| crystal | symmetry | case | method | remark | result |
|---|---|---|---|---|---|
| KNi5P | P4/mmm | (001) surface | ML-RPBE | - | adsorption energy of N by RPBE 0.83 eV |
| SbTl deposited on amorphous HfO2 | - | - | ML-DFT (r2SCAN) | a learned potential made the glass; this method failed a lab check | effective work function 4.16 eV |
| film of P63/mmc Ru (10-11) on P42/mnm SnO2 (100) | - | - | ML-r²SCAN+rVV10 with HSE06 band edges | this method failed a lab check | electron barrier -0.04 eV |
| red copper oxide | Pn-3m | H_i center | ML-DFT (r2SCAN) | further charges may be stable | transition level above valence band (+1/0) 0.71 eV |
| niobium tungsten oxynitride glass (Nb0.9W0.1O1.275N0.85) | - | - | ML-r²SCAN with HSE06's shift | a learned potential made the glass; this method failed a lab check | predicted Tauc gap 2.98 eV |
| WFe5 | F-43m | - | ML-DFT (r2SCAN) | without LO-TO splitting | highest zone-center phonon frequency 389 cm⁻¹ |
| AuSi | C2/m | - | ML-DFT (r2SCAN) | - | predicted band gap 0.00 eV |
| PtInGa4 | P21/m | - | ML-DFT (r2SCAN) | - | plasma frequency 5.56 eV |
| solid solution of potassium in rhodium at a temperature of 650 K | - | - | ML-DFT (r2SCAN) | - | free energy of segregation to grain boundaries -1.72 eV |
| Zr0.65Al0.35O1.82 glass | - | - | ML-r²SCAN+rVV10 | a learned potential made the glass | formation energy -3.52 eV/atom |
| Nb2TiWNi3 | Cmcm | - | ML-DFT (r2SCAN) | - | predicted band gap 0.00 eV |
| ordered Mg0.5Zn0.5Se | Pmn21 | Ga_Mg center | ML-hybrid DFT (HSE06) | further charges may be stable | transition level above valence band (+1/0) 2.79 eV |
| AlNaTeO3·3H2O | P31c | - | ML-hybrid DFT (HSE06) | - | electronic permittivity 2.67 |
| FeSiGeF9 | C2/c | - | ML-r²SCAN+U | without LO-TO splitting | highest zone-center phonon frequency 795 cm⁻¹ |
| LaSmIn7AgAu4 | R-3m | - | ML-r²SCAN, quasi-harmonic to first order | - | mean linear thermal expansion at 300 K by r2SCAN 16.5 10⁻⁶/K |
| Al0.45Lu0.36Si0.15Te0.04O1.59 glass | - | - | ML-r²SCAN+rVV10 | a learned potential made the glass | formation energy -3.31 eV/atom |
| GaAsSb (Sb content 75%)/Al0.5Ga0.5As0.3125Sb0.6875 interface, strained to GaAs (001) | - | - | ML-HSE06 + spin-orbit coupling | this method failed a lab check | electron barrier from the first layer into the second -0.02 eV |
| AcAl4Co4Ni4 | P-6m2 | - | ML-DFT (r2SCAN) | - | bulk modulus 133 GPa |
| divanadium pentoxide | Pnma | H_i center | ML-hybrid DFT (HSE06) | further charges may be stable | transition level above valence band (+1/0) 2.62 eV |
| F-43m InP (111)B/P42/mnm MnO2 (100) junction | - | - | ML-r²SCAN+rVV10 with HSE06 band edges | - | valence offset (film less substrate) 1.09 eV |
| LiLaO2 | P4/mmm | - | ML-DFT (PBEsol) | - | shear modulus 70 GPa |
| SrWO4 | Pba2 | - | ML-hybrid DFT (HSE06) | - | predicted band gap 4.82 eV |
| film of ScSi on α-Ga2O3 (0001) | - | - | ML-r²SCAN with HSE06 band edges | this method failed a lab check | electron barrier -0.01 eV |
| Na0.5Ag0.5NbO3/NaSbO3 interface, strained to KTaO3 (001) | - | - | an ML model of a dielectric-dependent hybrid + spin-orbit coupling | this method failed a lab check | electron barrier from the first layer into the second -0.91 eV |